Estimates from a network trained on simulations (not calculations):

[ML-r2SCAN] MgNb3Ru4 (space group I4/mmm): rigidity modulus = 96 GPa
[ML-r2SCAN] amorphous cobalt-tantalum-boron alloy (69 at.% Co, 10 at.% Ta and 21 at.% B) (remark: a learned potential made the glass): density ρ = 9.85 g/cc
[ML-r2SCAN] Rb2Hf3Nb9Te16 (space group P2/m): enthalpy of formation = -0.75 eV atom⁻¹
[ML-r2SCAN] Rh2ZrGe (space group Pnma), (101) slab: WF = 3.72 eV
[ML-r2SCAN+rVV10] C6H7ClN2Se (space group P-1): enthalpy of formation = -0.10 eV atom⁻¹
[ML-HSE06] MgGeN2 (space group I-42d), C-for-N substitution (C_N) (remark: further charges may be stable): (0/1-) CTL above the VBM = 1.97 eV
[ML-r2SCAN+rVV10] NiZrSe5 (space group C2/m): enthalpy of formation = -0.74 eV atom⁻¹
[ML-r2SCAN] amorphous Si48Ta46Al6 oxynitride with 40% N (remark: a learned potential made the glass): energy of formation per atom = -2.09 eV atom⁻¹
[ML-r2SCAN] SmGd2Ga3Cu13 (space group I4mm): incompressibility = 113 GPa
[ML-HSE06] amorphous germanium-antimony-sulfur (9 at.% Ge, 23 at.% Sb and 68 at.% S) (remark: a learned potential made the glass): predicted electronic band gap ignoring tail states = 2.43 eV
[ML-r2SCAN on a learned potential's paths] Ti20Al3Si12Sb (space group P6_3/mcm), Ti_i migration, path: the easiest: migration barrier = 0.82 eV
[ML-r2SCAN+U] MnCr2O4 (space group Pbcn), (100) surface: ionisation energy = 4.17 eV